Formula & Symmetry & Case & Method & Remark & Result \\
\hline
Ho/4H-SiC (000-1) interface & - & - & ML-r2SCAN with HSE06 band edges & this method failed a lab check; 4f levels left out & n-type Schottky barrier height 2.20 eV \\
orthorhombic NaBaBP$_{2}$ & Fmmm & pair of P_Na and Na_P antisite defects, charge: 0 & ML-r2SCAN+rVV10 & - & E$_{f}$ (close antisite pair) 3.11 eV \\
amorphous Si19Ge12S69 & - & - & ML-r2SCAN+D3 & a learned potential made the glass & estimated band gap excluding tail states 2.66 eV \\
CuAgIn2S4 & Fmm2 & - & ML-DFT-r2SCAN & - & ε(0) 11.3 \\
P6/mmm TiB2(10-11) on P4/nmm BiOBr(001) & - & - & ML-r2SCAN+rVV10 with HSE06 band edges & this method failed a lab check & n-type Schottky barrier height -0.51 eV \\
rhombohedral WTeO$_{6}$ & R-3 & hydrogen interstitial (H$_{i}$) & ML-r2SCAN+rVV10 with HSE06 band edges & further charges may be stable & charge-state transition level (+/0) referenced to the VBM 3.23 eV \\
monoclinic AgPrSi$_{2}$O$_{6}$ & C2/c & - & ML-DFT-r2SCAN & - & formation energy from the elements -2.81 eV/atom \\
tetragonal LiTlMnCl$_{4}$ & I4/mmm & - & ML-r2SCAN+U+rVV10 & - & electron effective mass m* 1.29 m_e \\